- Sc3 Si4 V3 (1 0 2) (I4/mmm): an ML model of the study of adsorption in HSE06+D4 (starting from r²SCAN+rVV10's structures) HSE06-D4 Ead of S -3.67 eV
- Er3 La2 Pt4 (P2_1/c): ML-r2SCAN electrical resistivity at 300 K 155 micro-ohm cm
- two-layer NbMoS4: ML-r²SCAN+rVV10 (remark: this method failed a lab check) work of separation 0.379 J m⁻²
- Hf2 O3 Se1 (P-3m1): ML-r²SCAN and r²SCAN+rVV10 low-frequency dielectric constant 18.5
- Ag2 O1 (Fd-3m): ML-DD-r²SCANH with spin-orbit coupling estimated band gap 2.95 eV
- GaAs1−xSbx (x = 0.1875)/Si heterostructure, (110) orientation, at the in-plane lattice constant of AlAs: ML-HSE06 + spin-orbit coupling (remark: this method failed a lab check) CBO (Si relative to GaAs0.8125Sb0.1875) -0.42 eV
- amorphous HfSiO4/CPt interface: ML-r2SCAN (remark: a learned potential made the glass) work of adhesion Wad for rigid separation 0.92 J m⁻²
- Ba1 F6 Li4 (P4/mmm): ML-r2SCAN heat of formation -3.37 eV atom⁻¹
- Ga6CuIrPt5 (Pmmm): ML-PBEsol heat of formation -0.50 eV atom⁻¹
- Cu2 K1 Mg2 S12 V3 (R3m): ML-r²SCAN+U heat of formation -0.88 eV atom⁻¹
- Cs2Sc2TiTe6 (C2/m): ML-r²SCAN+rVV10 me* 1.34 m0
- Hf1 N4 Sc2 Y1 (Cmme): ML-r2SCAN plasma frequency ωp 4.86 eV
- Cu6 O8 Ta1 (11-20) (P3m1): ML-r2SCAN vacuum work function 5.50 eV
- C2/m Ga4GeO8(20-1) on Imma NiFe2O4(100) [spinel (110)]: ML-r²SCAN+rVV10 (remark: this method failed a lab check) work of separation 1.67 J m⁻²
- Pt(111) on ZnWO4(010) (wolframite structure): ML-r²SCAN+rVV10 with HSE06 band edges electron Schottky barrier 1.29 eV
- ordered Mg0.5Zn0.5O (Pmc2_1), pair of Mg_Zn and Zn_Mg antisite defects, charge: 0: ML-r2SCAN ΔE for site exchange of a nearby atom pair 0.06 eV
- Ba1 Co1 Cs1 H6 (F-43m): ML-HSE06 estimated band gap 4.12 eV
- Rh1 S2 (Pa-3): ML-PBEsol electrical resistivity at 300 K 79 micro-ohm cm
- Ag2 Au2 Ni1 (1 1 2) (P-1): an ML model of the study of adsorption in HSE06+D4 (starting from r²SCAN's structures) HSE06-D4 Ead of H -0.49 eV
- Al3Sc(111)/α-cristobalite-structured SiO2(111) interface: ML-r²SCAN+rVV10 with HSE06 band edges electron Schottky barrier 4.03 eV
- La2 Mg1 Y2 (Pmn2_1): ML-r2SCAN elastic shear modulus 18.6 GPa
- BaCaMg3Zn3 (Cc): ML-r2SCAN estimated band gap 0.00 eV
- amorphous Si66B24Zr10 oxide: ML-r2SCAN (remark: a learned potential made the glass) dielectric constant κ (static) 4.49
- K1 O3 V1 (Cmcm): ML-r²SCAN+U and HSE06 high-frequency dielectric constant 2.92
- cubic SrO(100)/trigonal MgAl2C2(0001) stack, fit 2: ML-r²SCAN+rVV10 with HSE06 band edges VBO (SrO relative to MgAl2C2) -3.16 eV
- amorphous SiO2/HfO2 with an oxide layer of W: ML-r2SCAN (remark: a learned potential made the glass; this method failed a lab check; the HfO2 is largely crystalline) Vth shift -0.222 V
- Nb3Sb contact on ZnO(0001): ML-r2SCAN interfacial energy per unit area (γ_int) -1.26 J m⁻²
- Fe1 Nb14 Pt1 (1 1 1) (P4/mmm): ML-r2SCAN specific surface energy 2.54 J m⁻²
- Ge1 O5 Te1 (P4/n): ML-HSE06 estimated band gap 3.45 eV
- BaSrNbVO7 (P21): ML-r²SCAN+rVV10 heat of formation -3.15 eV atom⁻¹
- amorphous Pr0.9Sc0.1O1.5 on top of SiGe: ML-r²SCAN with hybrid band edges (remark: a learned potential made the glass; this method failed a lab check; 4f levels left out) conduction-edge offset (Pr0.9Sc0.1O1.5 relative to SiGe) 2.05 eV
- amorphous Al68Si27La5 oxide: ML-r2SCAN (remark: a learned potential made the glass) formation energy -3.11 eV atom⁻¹